# Properties predicted by machine learning

Compound & Symmetry & Case & Theory & Remark & Result \\
\hline
Cu2O6SbTl & R3, no. 146 & - & ML-r2SCAN & - & bulk modulus 152 GPa \\
Sr2Cu2CeSe5 & C2/m & - & ML-r2SCAN+rVV10 & - & mean electron mass 26.2 m_e \\
P6/mmm YCu5(10-10) on P-3m1 SnS2(0001) & - & - & ML-r2SCAN+rVV10 with HSE06 band edges & this method failed a lab check & electron barrier 0.53 eV \\
I4/mmm In(001) on I4_1/amd ThSiO4(110) & - & - & ML-r2SCAN+rVV10 with HSE06 band edges & this method failed a lab check & electron barrier 2.04 eV \\
LuMn2O5 & Pbam, no. 55 & at 300 K & ML-r2SCAN+U & - & isotopically pure lattice thermal conductivity 8.6 W/(m K) \\
HfO8TiZr2 & I-42m, no. 121 & N substitutional on O (N_O) & an ML model of the study of a defect (r2SCAN, against HSE06's band edges) & further charges may be stable & defect's formation energy in mid-gap, under the growth that favours it 1.81 eV \\
Ge0.96875Si0.03125/Ge heterostructure, coherently strained to (001)-oriented Si0.25Ge0.75 & - & - & ML-HSE06 + spin-orbit coupling & this method failed a lab check & hole barrier from the first layer into the second -0.03 eV \\
Cu(HSO3)2 & P-43m & - & ML-r2SCAN and HSE06 & - & electronic permittivity 2.57 \\
Sb(0001) on Y2O3(110) (bixbyite structure) & - & - & ML-r2SCAN+rVV10 & this method failed a lab check & work of separation 0.46 J/m² \\
Fm-3m Ag(110) on I4/mmm Ba4Sb2O(101) & - & - & ML-r2SCAN+rVV10 with HSE06 band edges & this method failed a lab check & electron barrier 0.31 eV \\
AgCu3Ti8 & P4/mmm, no. 123 & (112) surface & ML-r2SCAN & - & surface energy 2.05 J/m2 \\
CrLiMo2O6 & I-42d, no. 122 & - & ML-r2SCAN+U & - & energy of formation -2.14 eV/atom \\